Predictions of a model fitted to DFT for possibly hypothetical materials.

interface of In0.875Al0.125As0.5P0.5 with GaP0.3125Sb0.6875 on In0.25Al0.75P(001) | ML-HSE06 + SOC (remark: this method failed a lab check) | electron barrier from In0.875Al0.125As0.5P0.5 into GaP0.3125Sb0.6875: 0.29 eV
HfTi4C4 in I4/m, (001) surface | ML-RPBE | RPBE adsorption energy of N: -2.91 eV